amorphous 56.8TiO₂-29.5SiO₂-13.6Al₂O₃ (mol%)
functional: ML-DFT (r2SCAN)
remark: a learned potential made the glass
estimated band gap (tail states included): 2.95 eV

Sb2S3 (space group P21/c), Ag on Sb's site, in the growth that favours it most
functional: ML-r²SCAN+rVV10 with HSE06 band edges
remark: further charges may be stable
defect formation energy at mid-gap: 0.97 eV